Estimated by a model fitted to DFT

crystal, symmetry, case, functional, remark, result
tetragonal rutile tin dioxide, -, Y–In complex (Y_Sn–In_Sn), ML-predicted HSE06 hybrid DFT, shallow levels aren't counted, double acceptor level (-/2-) above Ev 1.44 eV
4H-silicon carbide, -, Mg–Ge complex (Mg_C–Ge_Si), surrogate HSE06 hybrid DFT, shallow levels aren't counted, double donor level (2+/+) above Ev 0.62 eV
zinc-blende gallium arsenide, No. 216, Cu–Be complex (Cu_i–Be_i), surrogate HSE06 hybrid DFT, shallow levels aren't counted, transition level (3+/+) above Ev 0.45 eV
alpha-gallium nitride, -, W–Al complex (W_Ga–Al_Ga), ML-estimated HSE06 hybrid DFT, shallow levels aren't counted, triple donor level (3+/2+) above Ev 1.2 eV
monoclinic zirconia, -, Na–F complex (Na_i–F_i), ML-predicted HSE06 hybrid DFT, shallow levels aren't counted, donor level (+/0) above Ev 1.11 eV
diamond (carbon), -, O–Ag complex (O_C–Ag_C), ML-predicted HSE06 hybrid DFT, shallow levels aren't counted, triple acceptor level (2-/3-) above Ev 4.61 eV
wurtzite AlN, P63mc, Be on Al's site next to Sr on Al's site, ML-estimated HSE06 hybrid DFT, shallow levels aren't counted, double acceptor level (-/2-) above Ev 2.25 eV
monoclinic HfO2, P21/c, Mo on Hf's site next to interstitial O, ML-predicted HSE06 hybrid DFT, shallow levels aren't counted, acceptor level (0/-) above Ev 3.1 eV
molybdenite (molybdenum disulfide), No. 194, Sn–La complex (Sn_Mo–La_Mo), ML-estimated HSE06 hybrid DFT, shallow levels aren't counted, triple acceptor level (2-/3-) above Ev 1.27 eV
beta-Si3N4, P63/m, Re on Si's site next to interstitial C, surrogate HSE06 hybrid DFT, shallow levels aren't counted, acceptor level (0/-) above Ev 3.06 eV
alpha-alumina, -, Cu–In complex (Cu_i–In_Al), ML-predicted HSE06 hybrid DFT, shallow levels aren't counted, triple donor level (3+/2+) above Ev 0.78 eV
diamond cubic silicon, -, Fe–C complex (Fe_i–C_i), surrogate HSE06 hybrid DFT, shallow levels aren't counted, donor level (+/0) above Ev 0.33 eV
β-gallium oxide, -, Hf–Fe complex (Hf_Ga–Fe_Ga), estimated HSE06 hybrid DFT, shallow levels aren't counted, donor level (+/0) above Ev 3.24 eV
rutile TiO2, P42/mnm, Fe on Ti's site next to S on O's site, surrogate HSE06 hybrid DFT, shallow levels aren't counted, transition level (6+/5+) above Ev 0.8 eV
tetragonal strontium titanate, -, Zn–Sc complex (Zn_Ti–Sc_Sr), estimated HSE06 hybrid DFT, shallow levels aren't counted, transition level (+/-) above Ev 0.78 eV
c-indium oxide, -, Zn–Ca complex (Zn_In–Ca_In), surrogate HSE06 hybrid DFT, shallow levels aren't counted, donor level (+/0) above Ev 0.61 eV
zinc-blende Si0.5Ge0.5, -, "B–Ag complex (B_Ge–Ag_Ge), compositionally ordered alloy", ML-predicted HSE06 hybrid DFT, shallow levels aren't counted, double acceptor level (-/2-) above Ev 0.7 eV
zinc-blende ZnS, No. 216, Si–Ag complex (Si_Zn–Ag_Zn), ML-HSE06 hybrid DFT, shallow levels aren't counted, transition level (+/-) above Ev 2.8 eV
HfZrO4, Pc, "Ta on Zr's site next to interstitial Hf, an ordered alloy", ML-predicted HSE06 hybrid DFT, shallow levels aren't counted, transition level (3-/4-) above Ev 5.38 eV
alpha-quartz silica, No. 154, Fe–B complex (Fe_i–B_Si), ML-estimated HSE06 hybrid DFT, shallow levels aren't counted, acceptor level (0/-) above Ev 5.86 eV
zinc-blende GaP, F-43m, Ba on Ga's site next to Sb on Ga's site, ML-estimated HSE06 hybrid DFT, shallow levels aren't counted, transition level (+/-) above Ev 1.59 eV
HfSiO4, I41/amd, Ba on Si's site next to N on O's site, ML-estimated HSE06 hybrid DFT, shallow levels aren't counted, triple donor level (3+/2+) above Ev 1.43 eV
2H-WSe2, P63/mmc, B on W's site next to Ti on W's site, ML-estimated HSE06 hybrid DFT, shallow levels aren't counted, triple acceptor level (2-/3-) above Ev 1.18 eV
hexagonal lanthanum oxide, -, Si–S complex (Si_La–S_O), ML-estimated HSE06 hybrid DFT, shallow levels aren't counted, transition level (3+/+) above Ev 1.97 eV
sinoite (disilicon dinitride oxide), -, H–vacancy complex (H_i–V_O), estimated HSE06 hybrid DFT, shallow levels aren't counted, transition level (-/3-) above Ev 6.6 eV
hexagonal boron nitride, -, Sn–Li complex (Sn_B–Li_B), ML-HSE06 hybrid DFT, shallow levels aren't counted, donor level (+/0) above Ev 1.6 eV
wurtzite beryllium oxide, No. 186, Ga–Ca complex (Ga_O–Ca_Be), surrogate HSE06 hybrid DFT, shallow levels aren't counted, transition level (5+/3+) above Ev 0.91 eV
InGaZnO4, P2/m, "Ag on Zn's site next to As on Ga's site, an ordered alloy", surrogate HSE06 hybrid DFT, shallow levels aren't counted, double donor level (2+/+) above Ev 0.33 eV
wurtzite zinc oxide, No. 186, N–Na complex (N_i–Na_Zn), ML-HSE06 hybrid DFT, shallow levels aren't counted, double donor level (2+/+) above Ev 0.05 eV